bcc Ta, Sr at infinite dilution; ML-r²SCAN; solution energy E_sol (elemental solute reference): 4.22 eV